Properties predicted by machine learning for possibly hypothetical materials

ML-r²SCAN predicts that monoclinic SrAlCo$_{18}$Pt$_4$Rh$_3$ (space group Pm, No. 6) has a plasma frequency of 3.48 eV.
ML-HSE06 + spin-orbit coupling gives the junction between InAs and In$_{0.125}$Ga$_{0.875}$Sb, strained to In$_{0.25}$Ga$_{0.75}$As (001) (remark: this method failed a lab check) a hole barrier from the first layer into the second of -0.80 eV.